{"formula": "beryllium titanium oxide (Be2TiO4)", "sg": "C2/m, no. 12", "xc": "ML-DFT (r2SCAN)", "effective mass of electrons [m_e]": 2.15}
{"formula": "SrLaScHfO6", "sg": "Pc", "case": "neutral O vacancy, O-rich", "xc": "ML-DFT (r2SCAN)", "defect formation enthalpy ΔHf [eV]": 7.09}
{"formula": "MnZnSiO5", "sg": "P-1, no. 2", "xc": "ML-hybrid DFT (HSE06)", "estimated Eg [eV]": 3.18}
{"formula": "MnFe2In4 intermetallic", "sg": "P4/mmm, no. 123", "xc": "ML-DFT (r2SCAN)", "incompressibility [GPa]": 80}